Estimated by a model fitted to DFT

Q: What does surrogate r2SCAN+rVV10 give for a Ti3AlC (100)/TiB (001) stack?
A: The work of separation (WoS) is 5.7 J/m².

Q: What does surrogate r2SCAN+rVV10 give for Pm-3m ZrRh3(111) on P-31m Ta2N(10-10)?
A: The work of separation (WoS) is 4.6 J/m².

Task: estimate the surrogate r2SCAN+rVV10 result for Pbam Bi2Al4O9(100) on I-42m Cu2CdSnS4(001).
Answer: work of separation (WoS) 0.4 J/m²

Task: estimate the surrogate r2SCAN+rVV10 result for Rh (001) bonded to ε-TaN-structured TaN (10−11) (remark: this method has passed no lab check, and failed one on pairs that react).
Answer: interfacial cleavage energy 4.2 J/m²